Properties predicted by machine learning for possibly hypothetical materials:

Ag2Ba8Ge (space group Cm) / ML-r2SCAN / formation energy per atom -0.2 eV per atom
AsO3Zn (space group P-31m) / ML-r2SCAN+U+rVV10 / formation energy per atom -1.4 eV per atom
Al2CaIr2Si2 (space group R-3m) / ML-HSE06+D3 / formation energy per atom -0.8 eV per atom
As4Ga (space group P21/c) / ML-r2SCAN / formation energy per atom -0.1 eV per atom
Ac18H24Na2O8Zn2 (space group P-1) / ML-r2SCAN+rVV10 / formation energy per atom -1.3 eV per atom
Si2Te3 (disilicon tritelluride) (space group C2/c) / ML-r2SCAN+rVV10 / formation energy per atom -0.1 eV per atom
C4S5Se15Sr12 (space group P1) / ML-r2SCAN / formation energy per atom -1.5 eV per atom
BaPtTe3Zn (space group Pnma) / ML-r2SCAN / formation energy per atom -1.0 eV per atom
BiLiO4Zn2 (space group Pmmn) / ML-r2SCAN+rVV10 / formation energy per atom -1.6 eV per atom
AlCaPd3Si (space group P-6m2) / ML-r2SCAN / formation energy per atom -0.8 eV per atom
Ga4GeP2S (space group I-4) / ML-r2SCAN / formation energy per atom -0.4 eV per atom
I10LuO30Rb4Sb (space group C2) / ML-r2SCANh / formation energy per atom -0.8 eV per atom
Ca3Ni2Te4 (space group C2/m) / ML-r2SCAN / formation energy per atom -1.1 eV per atom
LaPt2Y3 (space group Pmc21) / ML-r2SCAN / formation energy per atom -1.0 eV per atom
F5SrW (space group C2/c) / ML-r2SCAN+U / formation energy per atom -3.3 eV per atom
Tl2WO4 (thallium(I) tungstate) (space group C2/m) / ML-r2SCAN / formation energy per atom -1.8 eV per atom